Surrogate-model predictions

With ML-predicted r2SCAN+rVV10, we obtain for a film of orthorhombic Pd3Te2(010) on hexagonal FeSn(10-10) a W_sep of 1.9 J/m^2.

Calculations on a film of WC-type ZrTe(10-11) on cubic MgAu(110) with ML-predicted r2SCAN+rVV10 yield a W_sep of 1.8 J/m^2.